Estimated by a model fitted to DFT

ML-r2SCAN+rVV10 run on P42/mnm RuO2(100) on Pnma Ir2Si(001) finished: interfacial work of separation = 2.3 J m-2